Estimates for ideal, clean interfaces

ML-estimated r²SCAN+rVV10 predicts that Co(0001)/MgCO3(10−14) (remark: this method failed a lab check: a work of adhesion's change between two substrates) has a work of separation of 0.52 J/m².

ML-estimated r²SCAN+rVV10 predicts that Fm-3m ZrN(100) deposited on Pa-3 MgTe2(100) (remark: this method failed a lab check: work of separation) has a work of separation of 0.93 J/m².

ML-estimated r²SCAN+rVV10 predicts that Cmmm Ta5B6(010) deposited on R-3 Mo3Te4(10-11) has a work of separation of 1.47 J/m².

ML-estimated r²SCAN+rVV10 gives Pnma PdSi(101) deposited on P6222 NbGe2(10-11) a work of separation of 2.37 J/m².

ML-estimated r²SCAN+rVV10 gives Fd-3m Si(110) deposited on Cmcm AgCuS(110) a work of separation of 1.63 J/m².

ML-estimated r²SCAN+rVV10 gives P42/mnm RuO2(100) deposited on Fm-3m CsF(100) (remark: this method failed a lab check: work of separation) a work of separation of 0.41 J/m².

ML-estimated r²SCAN+rVV10 predicts that Cmcm CaSO4(010) on R-3m BaNiF6(10-10) has a work of separation of 0.59 J/m².

ML-estimated r²SCAN+rVV10 predicts that P63/mmc Tm(0001) deposited on Pm-3m SrZrO3(100) (remark: this method failed a lab check: work of separation) has a work of separation of 2.16 J/m².

ML-estimated r²SCAN+rVV10 gives P63/mmc Co(0001) deposited on Cmcm Y3Ge4(001) a work of separation of 2.77 J/m².

ML-estimated r²SCAN+rVV10 gives Pna21 MgGeN2(100) deposited on Pmn21 Cu2MgSiSe4(110) a work of separation of 0.8 J/m².

ML-estimated r²SCAN+rVV10 predicts that I41/amd YSi2(001) on Pnnm CuSe2(101) has a work of separation of 1.81 J/m².

ML-estimated r²SCAN+rVV10 predicts that P-3m1 TiSe2(0001) on P63/mmc GaS(0001) (remark: this method failed a lab check: work of separation) has a work of separation of 0.32 J/m².

ML-estimated r²SCAN+rVV10 gives Zn(0001)/O-terminated PdCoO2(0001) (remark: this method has passed no lab check, and failed one on pairs that react) a work of separation of 2.86 J/m².

ML-estimated r²SCAN+rVV10 predicts that Cu3Au(111)/KCl(001) (remark: this method failed a lab check: a work of adhesion's change between two substrates) has a work of separation of 0.39 J/m².

ML-estimated r²SCAN+rVV10 gives Pnma NiSi(111) deposited on Fd-3m LaNi2(110) a work of separation of 3.64 J/m².

ML-estimated r²SCAN+rVV10 gives P6/mmm ThNi2(10-10) deposited on Pm-3m KZnF3(110) (remark: this method failed a lab check: work of separation) a work of separation of 1.39 J/m².